- Ge5As2Pt8 (P-3m1), Pt migration by the vacancy mechanism, path: the easiest: ML-r²SCAN+rVV10 on a learned potential's paths diffusion barrier 1.50 eV
- Ba32OTe31 (R3m): ML-r²SCAN+rVV10 formation energy from the elements -2.04 eV/atom
- Bi2Te3 monolayer contacted by Pt3Sn(111): ML-r²SCAN+rVV10 unrelaxed separation energy per unit area 1.13 J m-2
- Al2VTi3N2 (P3m1): ML-DFT-r2SCAN predicted band gap 0.00 eV
- CaSrSeTe (R3m): ML-r²SCAN and r²SCAN+rVV10 optical dielectric constant 5.31
- tetragonal La2O2Te(103) on a cubic Cu3NbS4(100) substrate: ML-r²SCAN+rVV10 (remark: this method failed a lab check) ideal work of separation 0.96 J m-2
- amorphous W50Th24H17N9 at 2.777 g/cm³: ML-r²SCAN+rVV10 (remark: a learned potential made the glass) E-modulus 182 GPa
- amorphous Mg70Ti13La8Si9 oxide: ML-r²SCAN+rVV10 (remark: a learned potential made the glass) E-modulus 115 GPa
- PdAg4La5(110) (P4/mmm): ML-DFT-r2SCAN work function φ 2.85 eV
- SrSn0.25Ti0.75O3–AgTa0.5Nb0.5O3 heterointerface on a (001) YScO3 substrate: an ML model of a dielectric-dependent hybrid with spin–orbit coupling (remark: this method failed a lab check) band offset VBM(SrSn0.25Ti0.75O3) − VBM(AgTa0.5Nb0.5O3) -0.71 eV
- LuSr3Ba2Sb2C2 (P21): ML-DFT-HSE06 predicted band gap 0.00 eV
- U4K3O12 (R-3m): ML-r²SCAN+U CBM effective mass 11.0 m0
- amorphous (SiO2)0.69(ZrO2)0.15(SrO)0.09(TiO2)0.07: ML-r²SCAN+rVV10 (remark: a learned potential made the glass) mass density 2.97 g/cc
- Eu2Ir2AlC (Immm): ML-DFT-r2SCAN G-modulus 41.5 GPa
- Cu2ScIn9 (P4/mmm), neutral In vacancy, In-rich: ML-DFT-r2SCAN formation enthalpy -0.17 eV
- orthorhombic Si2N2O(010) on a trigonal Li2CeN2(0001) substrate: ML-r²SCAN+rVV10 (remark: this method failed a lab check) ideal work of separation 2.35 J m-2
- Sr2NiMnO3S (P4/nmm), O vacancy: ML-r²SCAN with HSE06 band edges (remark: further charges may be stable) charge-state transition level (+/0) referenced to the VBM 1.06 eV
- Nb3B2 (P4/mbm): ML-r²SCAN+rVV10 G-modulus 181 GPa
- Si0.8125Ge0.1875–Si0.90625Ge0.09375 heterointerface on a (001) Si substrate: ML-HSE06 with spin–orbit coupling (remark: this method failed a lab check) band offset CBM(Si0.90625Ge0.09375) − CBM(Si0.8125Ge0.1875) -0.03 eV
- Pm-3m LaB6(111) on Pnnm CuSe2(010): ML-r²SCAN+rVV10 (remark: this method failed a lab check) ideal work of separation 1.07 J m-2
- trigonal Ge2As2Te5(0001) with a monoclinic SrNb2O6(011) overlayer: ML-r²SCAN+rVV10 with HSE06 band edges band offset VBM(SrNb2O6) − VBM(Ge2As2Te5) -2.23 eV
- amorphous (HfO2)0.545(SiO2)0.318(Al2O3)0.136: ML-r²SCAN+rVV10 (remark: a learned potential made the glass) energy of formation -3.37 eV/atom
- Cd13TeS12 (R-3): ML-r²SCAN+rVV10 formation energy from the elements -0.71 eV/atom
- W4Fe2O15(011) (P21/c), from the bulk band edges: ML-DFT-HSE06 ionization potential (IP) 10.11 eV
- copper(II) gallate (CuGa2O4) (Pmma), neutral O vacancy defect, O-rich conditions: ML-DFT-r2SCAN formation enthalpy 3.70 eV
- BaTi0.5Ge0.5O3–K0.5Ag0.5NbO3 heterointerface on a (001) SrTiO3 substrate: an ML model of a dielectric-dependent hybrid with spin–orbit coupling (remark: this method failed a lab check) band offset VBM(BaTi0.5Ge0.5O3) − VBM(K0.5Ag0.5NbO3) -0.39 eV
- Sc3HfAl3Au2 (P3): ML-DFT-r2SCAN formation energy from the elements -0.66 eV/atom
- Zn3GaNi4 (R3): ML-DFT-r2SCAN unscreened plasma frequency 4.71 eV
- amorphous Sb38La33Al23Y6 oxide: ML-DFT-HSE06 (remark: a learned potential made the glass) predicted band gap including tail states 4.50 eV
- Mg4ZnSe5 (P21), (001) surface: ML-DFT-r2SCAN ionization potential (IP) 6.54 eV
- In2MgCu2S5 (C222): ML-DFT-r2SCAN ε_s 10.0
- AlLa (Fm-3m): ML-DFT-r2SCAN room-temperature resistivity 38.1 μΩ-cm